Machine-learning estimates, not calculations

compound  method  remark  result
Cmc21 BaZnF4(010) on P4mm PbTiO3(210)  estimated r2SCAN+rVV10  -  work of separation per unit area 0.88 J/m^2
Y5Ge3(10-10)/WTe2(001) stack  estimated r2SCAN+rVV10  -  work of separation per unit area 1.47 J/m^2
Nb5Ge3(110)/VNi3(001) stack  estimated r2SCAN+rVV10  -  work of separation per unit area 4.65 J/m^2
Bi2Te2S(0001)/tetragonal GeO2(100) stack  estimated r2SCAN+rVV10  -  work of separation per unit area 0.22 J/m^2
Pt(001) on Al-ended Nb2AlC(0001) (211 MAX structure)  estimated r2SCAN+rVV10  this method has passed no lab check, and failed one on pairs that react  interface separation energy 5.8 J/m^2
TaB2(0001)/ScNbO4(010) stack  estimated r2SCAN+rVV10  this method failed a lab check: work of separation  work of separation per unit area 1.97 J/m^2
Hf5Te4(110)/hexagonal GaN(11-20) stack  estimated r2SCAN+rVV10  this method failed a lab check: work of separation  work of separation per unit area 1.34 J/m^2
P63/mmc Hf(10-10) on R-3m KHoS2(10-14)  estimated r2SCAN+rVV10  this method failed a lab check: work of separation  work of separation per unit area 1.6 J/m^2